Estimates, from a fitted model

# ML-estimated band gap [electron volts]; ML-estimated highest Γ-point phonon frequency [cm⁻¹]; ML-estimated static dielectric constant
K₂PbBr₆ is 2.24 200 10
Hf₆Ni₃Ag₂H₆S₁₃ is 1.21 1100 20
CuBi(PS₃)₂ is 1.48 540 17
NdErNaSe₃ is 2.03 190 14
PrTeCl0.9I0.1 is 1.64 220 16
CaPb2F6 is 5.69 370 22
MgSe₀.₉S₀.₁ is 4.32 280 17
FeGa₂.₇Al₀.₃ is 0.39 360 35
MgCu₂SiS₃.₂O₀.₈ is 3.22 690 8
BiHS [Pnma] is 1.14 1600 25
SrPd(IO₃)₄ is 1.91 830 8
LiLaGeS₄ is 3.18 450 13
Na₂Cd(SiSe₃)₂ is 2.69 480 9
RbH₂(BrO₃)₃ is 5.15 1400 6.8
ClCs₆PS₅ [F-43m] is 3.11 540 7.3
Mn₂V₁.₉₉Yb₀.₀₁O₇ [C2/m] is 1.75 880 14